Values estimated by a neural network:

Crystal  Space group  Functional  Result
film of Cs₂SnCl₆(100) [Fm3̄m] on GaN(110) [F4̄3m], lattice match 2  -  ML-r²SCAN+rVV10 with HSE06 band edges  valence band lineup (Cs₂SnCl₆ measured from GaN) -1.67 eV
BaSrPt  P3m1, trigonal  ML-r2SCAN  electron-phonon resistivity at 300 K 22.3 micro-ohm cm